Estimated by a model fitted to DFT

Task: estimate the estimated HSE06 result for the Mg_Zr-N_i complex in monoclinic ZrO2 (remark: shallow levels aren't counted).
Answer: energy of the 0/-1 transition below the conduction band bottom 2.57 eV

Q: What does estimated HSE06 give for interstitial N beside a Co_i interstitial in monoclinic HfO2?
A: The energy gain upon Co_i(+2) + N_i(+2) → Co_i–N_i(+4) is -0.58 eV.

Task: estimate the estimated HSE06 result for one K atom in place of a host Al atom and a single Y atom replacing Al side by side in wurtzite AlN.
Answer: binding energy (Fermi level at mid-gap) 0.06 eV

Task: estimate the ML-HSE06 result for the Li_Si-Mg_Si pair in alpha-quartz SiO2 (P3221) (remark: shallow levels aren't counted).
Answer: transition level below conduction band (-1/-2) 4 eV

Task: estimate the estimated HSE06 result for interstitial Fe paired with a single B atom replacing Si at nearest-neighbour distance in 4H-SiC.
Answer: fixed-charge binding energy (q = -1) 0.55 eV

Task: estimate the estimated HSE06 result for Na at a B site beside substitutional C on the B sublattice in BN (F-43m).
Answer: binding energy associated with C_B(+1) + Na_B(-1) → C_B–Na_B(0) 1.55 eV

Q: What does surrogate r2SCAN give for the -1 state of vacancy-mediated P_Al (V_Al partner) in Al2O3 (R-3c) (corundum)?
A: The migration enthalpy is 2.82 eV.

Task: estimate the surrogate HSE06 result for C on N's site next to P on O's site in orthorhombic Si2N2O (remark: shallow levels aren't counted).
Answer: thermodynamic charge transition level (+2/+1) from the valence band 0.76 eV